Estimates for ideal, clean interfaces

{"compound": "orthorhombic barium bromide (100)/cubic thallium hexachloroplatinate (100)", "method": "surrogate r2SCAN+rVV10", "work of separation [J/m²]": 0.19}